A fitted model's guesses for possibly hypothetical materials.

Crystal; Space group; Theory; Result
Sr6YGa(BO3)6; R-3; ML-r2SCAN; electronic part of the relative permittivity at the r²SCAN level 3.1
BaSbO2Cl; Cmcm; ML-r2SCAN; ε∞ 3.8
YTlZnS3; P-1; ML-HSE06; ε∞ 5.9
Na2BaMg2SiTe2; R-3m; ML-r2SCAN; electronic part of the relative permittivity at the r²SCAN level 7.5
HfSnGeS4; Pnma; ML-HSE06; ε∞ 9
Bi(HSeO3)(SeO3); Cc; ML-r2SCAN; electronic part of the relative permittivity at the r²SCAN level 3.8
Y3SiTe6; C2/m; ML-HSE06; ε∞ 7.8
Zr4ON3F5; P21/c; ML-r2SCAN; ε∞ 5.0
kesterite-type Cu2CoSnSe4; -; ML-r2SCAN; electronic part of the relative permittivity at the r²SCAN level 13
LaPuBr5; P21/m; ML-r2SCAN; electronic part of the relative permittivity at the r²SCAN level 6.0
TaPd3Pb3F17; P-6; ML-r2SCAN; ε∞ 3.4
CaCrO4; Pbcn; ML-r2SCAN; ε∞ 3.8
Si3As2O9; P63/m; ML-HSE06; ε∞ 2.7
RbVF7; P21; ML-HSE06; ε∞ 2.3
Na2O2; P63/mmc; ML-r2SCANh; ε∞ 2.4
Sr6As2P3; P212121; ML-HSE06; ε∞ 7.7
Y3GaO6; Cmc21; ML-HSE06; ε∞ 3.7
Cs2YbF5; C2/m; ML-HSE06; ε∞ 2.2
SrMg2N2; P-3m1; ML-HSE06; ε∞ 5.1
Mg11ZnP2O9; Cmc21; ML-r2SCAN; electronic part of the relative permittivity at the r²SCAN level 3.9
K3GaSbP; Pmma; ML-HSE06; ε∞ 5.7
Li2Sc2P2S7; P-1; ML-r2SCAN; ε∞ 5.6
Ni6Ga2O9; R-3; ML-PBEsol+U, on the structure from r2SCAN+U; ε∞ 5.2
Li3B7O12; P-1; ML-HSE06; ε∞ 2.4
K3NaSe4; Immm; ML-HSE06; ε∞ 3.8
Al4GaCu2AuSe9; Imm2; ML-HSE06; ε∞ 6.8
Ni(TaO)2(PO4)2·4H2O; I4/m; ML-HSE06; ε∞ 2.9
Rb3TcO(HF2)F5; C2/c; ML-HSE06; ε∞ 2.2
BeW(SiO4)2; C2/m; ML-HSE06; ε∞ 3.5
Pb2TiS(SeS3)2ClF; P21; ML-HSE06; ε∞ 6.3
Nd15Al3In2S30; P21/m; ML-r2SCAN; ε∞ 6.7
AgCd2InS4; I-4; ML-r2SCAN; electronic part of the relative permittivity at the r²SCAN level 6.1